Output of a DFT surrogate for real and hypothetical materials (not first-principles results)

When amorphous N56Si24Ca11Mg9 oxide is calculated with ML-r²SCAN+rVV10 (remark: a learned potential made the glass), the Young's modulus is 47.1 GPa.